Surrogate-model predictions

[ML-estimated r2SCAN+rVV10] P21/c MoO2(100) on Fm-3m K2Te(111) (remark: this method failed a lab check: work of separation): work of separation W_sep = 0.61 J m⁻²
[ML-estimated r2SCAN+rVV10] ScSi(010)/GaP(100) stack (remark: this method failed a lab check: work of separation): work of separation W_sep = 2.06 J m⁻²
[ML-estimated r2SCAN+rVV10] Lu(10-10)/SrCeN2(10-14) stack (remark: this method failed a lab check: work of separation): work of separation W_sep = 1.87 J m⁻²
[ML-estimated r2SCAN+rVV10] Al(100)/Ba3Nb2O8(01-12) stack (remark: this method failed a lab check: work of separation): work of separation W_sep = 0.7 J m⁻²
[ML-estimated r2SCAN+rVV10] ZrAl3(001)/Zr2Ni(101) stack: work of separation W_sep = 3.44 J m⁻²
[ML-estimated r2SCAN+rVV10] TiO2(100) [P4_2/mnm]/trigonal SiO2(10-11) stack: work of separation W_sep = 2.39 J m⁻²
[ML-estimated r2SCAN+rVV10] I4/mcm W2B(101) on Im-3m Na(110): work of separation W_sep = 1.5 J m⁻²
[ML-estimated r2SCAN+rVV10] Zn(0001) bonded to N-ended Ta2N(11−21) (ε-Fe2N structure) (remark: this method has passed no lab check, and failed one on pairs that react): work of separation W_sep = 1.36 J m⁻²
[ML-estimated r2SCAN+rVV10] Al(111) bonded to RhSi(110) (FeSi structure) (remark: this method has passed no lab check, and failed one on pairs that react): work of separation W_sep = 2.26 J m⁻²
[ML-estimated r2SCAN+rVV10] CuAl2(211)/cubic La(111) stack: work of separation W_sep = 2.62 J m⁻²
[ML-estimated r2SCAN+rVV10] Pm-3m LuPd(100) on P4/mmm CoPt(001): work of separation W_sep = 3.96 J m⁻²
[ML-estimated r2SCAN+rVV10] β-W(100)/B6P(0001) stack (remark: this method failed a lab check: work of separation): work of separation W_sep = 4.61 J m⁻²
[ML-estimated r2SCAN+rVV10] BaNbO3(100)/YP(100) stack: work of separation W_sep = 1.85 J m⁻²
[ML-estimated r2SCAN+rVV10] TiTe2(0001)/tetragonal PbTiO3(210) stack (remark: this method failed a lab check: work of separation): work of separation W_sep = 0.33 J m⁻²
[ML-estimated r2SCAN+rVV10] NiAl(111)/CaMg2N2(0001) stack (remark: this method failed a lab check: work of separation): work of separation W_sep = 1.82 J m⁻²
[ML-estimated r2SCAN+rVV10] Pm-3m LuPd(111) on I4/mmm VNi3(001): work of separation W_sep = 3.45 J m⁻²